Estimated by a model fitted to DFT

| Crystal | Theory | Remark | Work of separation [J/m²] |
|---|---|---|---|
| hexagonal YB₂(112̄0) deposited on perovskite CaSnO₃(010) | ML-estimated r²SCAN+rVV10 | this method failed a lab check: work of separation | 2.72 |
| β′-NbRu(101) deposited on palmierite-type Sr₃V₂O₈(011̄2) | ML-estimated r²SCAN+rVV10 | this method failed a lab check: work of separation | 1.72 |
| cubic YbHg(110) deposited on tetragonal TiGa₃(112) | ML-estimated r²SCAN+rVV10 | - | 2.11 |
| bcc Ta(100) deposited on tetragonal CuGaSe₂(110) | ML-estimated r²SCAN+rVV10 | this method failed a lab check: work of separation | 2.92 |
| L12 VRh₃(111) deposited on cubic CoGa(111) | ML-estimated r²SCAN+rVV10 | - | 4.41 |
| orthorhombic Ir₂Si(001) deposited on rhombohedral CaCN₂(112̄0) | ML-estimated r²SCAN+rVV10 | this method failed a lab check: work of separation | 1.06 |
| Fm-3m KCl(100) on P-31m CdAs2O6(10-10) | ML-estimated r²SCAN+rVV10 | - | 0.41 |
| Fm-3m VN(100) on I-42d AgInSe2(110) | ML-estimated r²SCAN+rVV10 | this method failed a lab check: work of separation | 0.78 |
| P42/mnm CoGa3(001) on F-43m TbNiSb(110) | ML-estimated r²SCAN+rVV10 | this method failed a lab check: work of separation | 2.28 |
| antifluorite Rh₂P(100) deposited on hexagonal WN(101̄0) | ML-estimated r²SCAN+rVV10 | - | 3.09 |
| tetragonal CuGaSe₂(101) deposited on cubic Li₂S(110) | ML-estimated r²SCAN+rVV10 | - | 0.51 |
| cubic VN(100) deposited on fcc Pt(100) | ML-estimated r²SCAN+rVV10 | - | 3.28 |